Surrogate-model predictions

| Formula | Space group | Case | Method | Binding energy Eb for (Ca_Hf–Fe_Hf)[+] formed from Ca_Hf[0] + Fe_Hf[+] (energy cost of separating the pair) [eV] |
|---|---|---|---|---|
| monoclinic HfO2 | #14 | nearest-neighbor Ca_Hf–Fe_Hf pair | ML-HSE06 | 0.49 |